Q: What does ML-r2SCAN+U give for Mg3Cr2NbO9 (space group P-3m1)?
A: The longitudinal sound velocity v$_{L}$ is 8.58 km s⁻¹.

Task: estimate the ML-r2SCAN meta-GGA result for Pd$_{16}$Os$_{15}$Se$_{24}$ (space group R-3).
Answer: absorptive part of the interband relative permittivity at 0.75 eV 24.8